Machine-learning estimates, not calculations

When orthorhombic RuAl2(001)/cubic Mg2Sn(111) is calculated with surrogate r2SCAN+rVV10, the work of separation W_sep is 1.67 J m-2.